Task: estimate the ML-r²SCAN+rVV10 with HSE06 band edges result for monolayer PdSe2 on TiC(100) (remark: this method failed a lab check).
Answer: Schottky barrier height for electrons 0.93 eV

Task: estimate the ML-r²SCAN+rVV10 with HSE06 band edges result for monolayer BiOBr on Al(111) (remark: this method failed a lab check).
Answer: Schottky barrier height for electrons -0.36 eV

Q: What does ML-r²SCAN+rVV10 with HSE06 band edges give for the CoSi2 (111)/1L-arsenene contact (remark: this method failed a lab check)?
A: The Schottky barrier height for electrons is 0.83 eV.

Q: What does ML-r²SCAN+rVV10 with HSE06 band edges give for the Ir (110)/1L-ZrS2 contact (remark: this method failed a lab check)?
A: The Schottky barrier height for electrons is 0.69 eV.

Task: estimate the ML-r²SCAN+rVV10 with HSE06 band edges result for the NbN (100)/1L-GaS contact (remark: this method failed a lab check).
Answer: Schottky barrier height for electrons 0.33 eV

Q: What does ML-r²SCAN+rVV10 with HSE06 band edges give for the VTe2/1L-SnSe contact (remark: this method failed a lab check)?
A: The Schottky barrier height for electrons is 1.34 eV.

Task: estimate the ML-r²SCAN+rVV10 with HSE06 band edges result for monolayer MoTe2 on Ni(100) (remark: this method failed a lab check).
Answer: Schottky barrier height for electrons 0.71 eV

Q: What does ML-r²SCAN+rVV10 with HSE06 band edges give for the Hf (0001)/1L-α-In2Se3 (tetrahedral In down) contact (remark: this method failed a lab check)?
A: The Schottky barrier height for electrons is 0.55 eV.

Task: estimate the ML-r²SCAN+rVV10 with HSE06 band edges result for the Au (111)/1L-SnSe contact (remark: this method failed a lab check).
Answer: Schottky barrier height for electrons 1.02 eV

Q: What does ML-r²SCAN+rVV10 with HSE06 band edges give for the Hf (10-10)/1L-ZrS3 contact (remark: this method failed a lab check)?
A: The Schottky barrier height for electrons is -0.07 eV.

Task: estimate the ML-r²SCAN+rVV10 with HSE06 band edges result for the Hf (10-10)/1L-arsenene contact (remark: this method failed a lab check).
Answer: Schottky barrier height for electrons 1.35 eV

Q: What does ML-r²SCAN+rVV10 with HSE06 band edges give for monolayer HfSe2 on TiS2 (remark: this method failed a lab check)?
A: The Schottky barrier height for electrons is 1.03 eV.